tetragonal La$_2$BiO$_2$(101)/rhombohedral Zn$_2$SiO$_4$(11$\bar{2}$0) contact by ML-r²SCAN+rVV10 with HSE06 band edges (remark: this method failed a lab check) -> electron barrier 0.99 eV
cubic LiGa(110)/cubic RuSe$_2$(100) contact by ML-r²SCAN+rVV10 with HSE06 band edges (remark: this method failed a lab check) -> electron barrier -0.14 eV
tetragonal NbP(001)/TiO$_2$(100) [P4$_2$/mnm] contact by ML-r²SCAN+rVV10 with HSE06 band edges (remark: this method failed a lab check) -> electron barrier 0.54 eV
hexagonal MoP(10$\bar{1}$0)/cubic MgO(100) contact by ML-r²SCAN+rVV10 with HSE06 band edges (remark: this method failed a lab check) -> electron barrier 4.78 eV
cubic NdPt$_2$(100)/rhombohedral NiBr$_2$(0001) contact by ML-r²SCAN+rVV10 with HSE06 band edges (remark: this method failed a lab check; 4f levels left out) -> electron barrier 1.04 eV
P63/mmc Mo2GaC(0001) on P63/mmc BN(0001) by ML-r²SCAN+rVV10 with HSE06 band edges (remark: this method failed a lab check) -> electron barrier 2.25 eV
cubic Nb$_3$Al$_2$C(100)/trigonal SiO$_2$(01$\bar{1}$1) contact by ML-r²SCAN+rVV10 with HSE06 band edges (remark: this method failed a lab check) -> electron barrier 2.78 eV
Fm-3m Fe3Si(111) on Cm InGa3N4(010) [wurtzite (11-20)] by ML-r²SCAN+rVV10 with HSE06 band edges (remark: this method failed a lab check) -> electron barrier 0.32 eV